At the ML-r2SCAN+rVV10 level, Pb₂SSe (R3̄m, rhombohedral) (temperature: 300) shows a mean lattice thermal conductivity with one isotope of each element at 300 K by the Boltzmann equation in r2SCAN of 1.33 W/(m K).
At the ML-HSE06, on the structure from r2SCAN+U level, BaO₃Sb (P2₁/m, monoclinic) shows an electronic permittivity in HSE06 of 4.18.
At the ML-r2SCAN+rVV10 level, K₃NdP₂S₈ (P2₁/c, monoclinic) shows a bulk modulus of 22.9 GPa.
At the ML-r2SCAN+rVV10 level, the (010) surface of Ge2SiSe4 (Pc) shows a surface energy of 0.23 J/m².
At the ML-r2SCAN level, amorphous SiO2/HfO2 with an oxide layer of 50% Ti and 50% Ca, at 3.6×10¹⁴ cations/cm² (remark: a learned potential made the glass; this method failed a lab check; the HfO2 is largely crystalline) shows a threshold shift of -0.444 V.
According to ML-r2SCAN, HfPtCu (I4mm) has a shear modulus of 67 GPa.
According to ML-r2SCAN, SiO₂/HfO₂ (amorphous, oxide dipole layer with Be/Ga = 50/50) (remark: a learned potential made the glass; this method failed a lab check; the HfO2 is largely crystalline) has a threshold shift of 0.127 V.
At the ML-r2SCAN level, Mg5In6Rh15Au4 (R-3m) shows an energy of formation of -0.42 eV per atom.